* Pt4Sc3Y (space group P4/mmm), Pt_i diffusion, path: the easiest: ML-r²SCAN on a learned potential's paths activation barrier for hopping 0.5 eV
* Fe5Pd7 (space group P4/mmm): ML-GGA-PBEsol elastic shear modulus 71 GPa
* O4Sn2W (space group Pbcn): ML-GGA-PBEsol resistivity ρ at 300 K 40 μΩ cm
* amorphous hafnium silicon yttrium aluminum oxide (Si/(Hf+Si+Y+Al) = 0.28, Y/(Hf+Si+Y+Al) = 0.21, Al/(Hf+Si+Y+Al) = 0.07): ML-r²SCAN with HSE06's shift (remark: a learned potential made the glass; this method failed a lab check) estimated band gap energy by the Tauc method 5.8 eV
* CsF(100)/Ca3BiN(100) interface: ML-r²SCAN+rVV10 (remark: this method failed a lab check) W_sep 0.7 J m-2
* amorphous As-S-Ga-Si (18 at.% S, 7 at.% Ga and 6 at.% Si, balance As): ML-r²SCAN+D3 (remark: a learned potential made the glass) estimated Eg excluding tail states 1.4 eV
* a-MgHfO3/4H-SiC: ML-r²SCAN with hybrid band edges (remark: a learned potential made the glass; this method failed a lab check) electron injection barrier 0.7 eV
* Pd5B2(11-1)/Cu3VSe4(100) interface, coincidence cell 2: ML-r²SCAN+rVV10 (remark: this method failed a lab check) W_sep 1.3 J m-2
* ClNaO2Te (space group P21/m): ML-r²SCAN hole effective mass mh* 1.8 m₀
* Br6Mn2Tl (space group P-31m): ML-r²SCAN+U+rVV10 estimated bandgap energy 0.0 eV
* AsBaHf (space group Pnma), (100) surface: ML-r²SCAN E_vac − EF 2.4 eV
* FS3Tc (space group P21/c): ML-r²SCAN and r²SCAN+rVV10 ε∞ 6.8
* Mg2Ru4Sc3 (space group I4/mmm), (109) surface: ML-r²SCAN E_vac − EF 3.9 eV
* Ag with Fe in solid solution (450 K): ML-r²SCAN Gibbs free energy of grain boundary segregation -0.1 eV
* ZnSe0.625Te0.375/MgSe heterostructure on GaSb(110): ML-HSE06 + SOC (remark: this method failed a lab check) barrier height for electrons going from the first layer to the second layer 0.5 eV
* Nb3W/a-SiO2 stack: ML-r²SCAN (remark: a learned potential made the glass) unrelaxed work of separation 2.3 J m-2
* AsSi2 (space group R-3m), tin at the arsenic position (SnAs): ML-HSE (remark: further charges may be stable) (+/0) level relative to the valence band maximum 0.0 eV
* P-3m1 La2O2S(0001) on I41/a SrZnF4(001): ML-r²SCAN+rVV10 with HSE06 band edges barrier height for holes going from the film to the substrate 3.7 eV
* BiLa2Pt2 (space group Cmmm), (010) surface: ML-RPBE energy of chlorine adsorption with the revised Perdew–Burke–Ernzerhof (RPBE) functional -1.7 eV
* ZnBi2Al2O7 (space group P63mc), (10-10) surface: ML-r²SCAN ionization potential (IP) 5.8 eV
* Ba3Mn6N13Sc5 (space group I-4m2), (112) surface: ML-r²SCAN E_vac − EF 2.8 eV
* Sb(0001) on KBr(001) (rock salt structure): ML-r²SCAN+rVV10 with HSE06 band edges barrier height ΦBn 3.1 eV
* BaGe2As2 (space group P42mc), As vacancy: ML-HSE (remark: further charges may be stable) (0/-) level relative to the valence band maximum 0.3 eV
* amorphous aluminum bismuth magnesium silicon oxide (Bi/(Al+Bi+Mg+Si) = 0.21, Mg/(Al+Bi+Mg+Si) = 0.18, Si/(Al+Bi+Mg+Si) = 0.09): ML-r²SCAN (remark: a learned potential made the glass) εs 11
* In0.25Al0.75As/GaAs0.625P0.375 heterostructure on In0.3125Ga0.6875As(001): ML-HSE06 + SOC (remark: this method failed a lab check) barrier height for electrons going from the first layer to the second layer -0.3 eV
* Bi2DyIO4 (space group P4/mmm), calcium at the bismuth position (CaBi), defect formation energy minimized over growth conditions: ML-r²SCAN with HSE06 band edges (remark: further charges may be stable) defect formation energy at mid-gap 0.6 eV
* Ca3Cl2O6Sn3Y (space group I4mm): ML-r²SCAN+rVV10 elastic shear modulus 31 GPa
* amorphous Al44B43Si13 oxynitride with 49% N: ML-r²SCAN+rVV10 (remark: a learned potential made the glass) E 145 GPa
* Ca2Ge4K2O13Pb (space group P1): ML-HSE ε∞ 3.0
* Ge4La3Pd2Zn2 (space group Immm): ML-r²SCAN Drude plasma frequency 2.8 eV
* amorphous Mg27Ag15Te25Se33: ML-r²SCAN+rVV10 (remark: a learned potential made the glass) mass density 5.2 g/cm^3
* MgSiN2(100)/trigonal Si3N4(10-10) interface: ML-r²SCAN+rVV10 (remark: this method failed a lab check) W_sep 3.6 J m-2